Machine-learning estimates, not calculations

At the ML-hybrid DFT (HSE06) level, a complex of substitutional platinum and beryllium in an interstitial position (Pt_{Si}–Be_{i}) in diamond cubic Si (remark: shallow levels aren't counted) shows a transition level ε(0/-) measured down from the CBM of 0.25 eV.
According to surrogate hybrid DFT (HSE06), a complex of magnesium on the gallium site and antimony on the gallium site (MgGa–SbGa) in hexagonal GaN has a pair binding energy (positive = bound) for Mg_{Ga}^- + Sb_{Ga}^2+ -> (Mg_{Ga}-Sb_{Ga})^+ of 0.9 eV.
According to ML-hybrid DFT (HSE06), B on Si's site next to In on Si's site in β-Si3N4 [P63/m] has a pair binding energy (positive = bound) for B_{Si}^- + In_{Si}^- -> (B_{Si}-In_{Si})^2- of -0.38 eV.
At the surrogate hybrid DFT (HSE06) level, a complex of nitrogen on the oxygen site and fluorine in an interstitial position (N_{O}–F_{i}) in MgO [Fm-3m, #225] shows a pair binding energy (positive = bound) for N_{O}^0 + F_{i}^- -> (N_{O}-F_{i})^- of 0.41 eV.
According to estimated hybrid DFT (HSE06), a complex of calcium on the silicon site and tin on the silicon site (CaSi–SnSi) in low quartz (SiO2) has a pair binding energy (positive = bound) for Ca_{Si}^2- + Sn_{Si}^0 -> (Ca_{Si}-Sn_{Si})^2- of 0.02 eV.
At the ML-hybrid DFT (HSE06) level, a complex of nitrogen in an interstitial position and nitrogen in an interstitial position (N_{i}–N_{i}) in diamond (C) (remark: shallow levels aren't counted) shows a transition level ε(2+/+) measured from the VBM of 0.01 eV.
According to estimated hybrid DFT (HSE06), a complex of chlorine in an interstitial position and fluorine in an interstitial position (Cl_{i}–F_{i}) in β-Ga2O3 [C2/m, #12] has a pair binding energy (positive = bound) for Cl_{i}^- + F_{i}^- -> (Cl_{i}-F_{i})^2- of 0.28 eV.
According to ML-hybrid DFT (HSE06), a complex of iron on the aluminum site and hafnium on the aluminum site (FeAl–HfAl) in α-Al2O3 [R-3c, #167] has a pair binding energy (positive = bound) for neutral defects of 3.53 eV.
At the estimated DFT (r2SCAN) level, Cl migration by the vacancy mechanism in Y2O3 [Ia-3] (bixbyite, on O's site, paired with a vacancy of O, charge +1) shows a migration barrier of 2.71 eV.
At the estimated hybrid DFT (HSE06) level, a complex of boron on the nitrogen site and lithium in an interstitial position (B_{N}–Li_{i}) in h-BN [P63/mmc, #194] shows a pair binding energy (positive = bound) for B_{N}^2- + Li_{i}^+ -> (B_{N}-Li_{i})^- of 3.41 eV.
At the ML-DFT (r2SCAN) level, selenium hopping between interstitial positions in GeO2 [P3121, #152] (α-quartz, -2 charge state) shows a migration barrier of 0.75 eV.
According to ML-estimated hybrid DFT (HSE06), Te on N's site next to interstitial Na in wurtzite AlN [P63mc] has a pair binding energy (positive = bound) for Te_{N}^- + Na_{i}^+ -> (Te_{N}-Na_{i})^0 of 1.47 eV.
According to surrogate hybrid DFT (HSE06), Ge on Si's site next to Pt on Si's site in 3C-SiC [F-43m] (remark: shallow levels aren't counted) has a transition level ε(-/2-) measured from the VBM of 2.12 eV.
At the ML-predicted hybrid DFT (HSE06) level, a complex of arsenic on the molybdenum site and fluorine in an interstitial position (As_{Mo}–F_{i}) in 2H-MoS2 [P63/mmc, #194] shows a pair binding energy (positive = bound) for As_{Mo}^- + F_{i}^- -> (As_{Mo}-F_{i})^2- of -0.29 eV.
At the ML-hybrid DFT (HSE06) level, hafnium hopping between interstitial positions in CaF2 [Fm-3m, #225] (fluorite-type, +2 charge state) shows a migration barrier of 2.23 eV.
According to surrogate hybrid DFT (HSE06), a complex of zinc on the scandium site and zinc on the scandium site (ZnSc–ZnSc) in cubic Sc2O3 has a pair binding energy (positive = bound) for Zn_{Sc}^+ + Zn_{Sc}^+ -> (Zn_{Sc}-Zn_{Sc})^2+ of 0.74 eV.
At the surrogate hybrid DFT (HSE06) level, Be on In's site next to Mg on In's site in bixbyite In2O3 [Ia-3] shows a pair binding energy (positive = bound) for Be_{In}^+ + Mg_{In}^+ -> (Be_{In}-Mg_{In})^2+ of 0.83 eV.
At the ML-hybrid DFT (HSE06) level, a complex of silicon on the hafnium site and vanadium in an interstitial position in monoclinic HfO2 (remark: shallow levels aren't counted) shows a transition level ε(0/-) measured from the VBM of 4.44 eV.
According to ML-hybrid DFT (HSE06), a complex of fluorine on the phosphorus site and sulfur on the phosphorus site (FP–SP) in zinc-blende GaP [F-43m, #216] has a pair binding energy (positive = bound) for F_{P}^2- + S_{P}^+ -> (F_{P}-S_{P})^- of 1.25 eV.
At the surrogate hybrid DFT (HSE06) level, Si on W's site next to a vacancy of W in 2H-WS2 [P63/mmc] (remark: shallow levels aren't counted) shows a transition level ε(2-/3-) measured from the VBM of 1.29 eV.
According to surrogate hybrid DFT (HSE06), Sn on Ge's site next to a vacancy of Si in zinc-blende SiGe [F-43m] (an ordered alloy) has a pair binding energy (positive = bound) for neutral defects of 0.78 eV.
According to ML-predicted hybrid DFT (HSE06), a complex of chlorine in an interstitial position and vanadium in an interstitial position in 2H-WSe2 [P63/mmc, #194] has a pair binding energy (positive = bound) for Cl_{i}^0 + vanadium_{i}^+ -> (Cl_{i}-vanadium_{i})^+ of 0.8 eV.
According to surrogate hybrid DFT (HSE06), a complex of beryllium on the zirconium site and a native oxygen interstitial (Be_{Zr}–O_{i}) in ordered Hf0.5Zr0.5O2 [Pc, #7] (an ordered alloy) (remark: shallow levels aren't counted) has a transition level ε(0/2-) measured from the VBM of 1.82 eV.
According to surrogate hybrid DFT (HSE06), a complex of calcium on the zirconium site and beryllium in an interstitial position (Ca_{Zr}–Be_{i}) in monoclinic ZrO2 (remark: shallow levels aren't counted) has a transition level ε(2+/0) measured down from the CBM of 4.39 eV.
At the surrogate hybrid DFT (HSE06) level, palladium hopping between interstitial positions in BeO [P63mc, #186] (wurtzite, +2 charge state) shows a migration barrier of 1.29 eV.
At the estimated hybrid DFT (HSE06) level, a complex of silver on the zinc site and tellurium on the oxygen site (AgZn–TeO) in wurtzite ZnO (remark: shallow levels aren't counted) shows a transition level ε(4+/3+) measured from the VBM of 0.09 eV.
At the ML-DFT (r2SCAN) level, Pd migration by the interstitial mechanism in Y3Al5O12 [Ia-3d] (garnet, charge +1) shows a migration barrier of 0.53 eV.
According to ML-predicted hybrid DFT (HSE06), Mn migration by the vacancy mechanism in GaAs [F-43m] (zinc-blende, on Ga's site, paired with a vacancy of Ga, charge -1) has a migration barrier of 2.13 eV.
At the ML-estimated hybrid DFT (HSE06) level, P migration by the interstitial mechanism in ZnSe [F-43m] (zinc-blende, charge -1) shows a migration barrier of 0.88 eV.
At the ML-hybrid DFT (HSE06) level, a complex of cadmium on the indium site and chromium in an interstitial position (Cd_{In}–Cr_{i}) in ZB InP shows a pair binding energy (positive = bound) for neutral defects of 1.63 eV.
At the ML-estimated hybrid DFT (HSE06) level, a complex of lanthanum on the aluminum site and sulfur on the oxygen site (LaAl–SO) in rhombohedral LaAlO3 shows a pair binding energy (positive = bound) for La_{Al}^0 + S_{O}^0 -> (La_{Al}-S_{O})^0 of 0.32 eV.
According to estimated hybrid DFT (HSE06), a complex of nitrogen on the oxygen site and nitrogen on the oxygen site (NO–NO) in rutile SnO2 (remark: shallow levels aren't counted) has a transition level ε(3+/2+) measured from the VBM of 1.4 eV.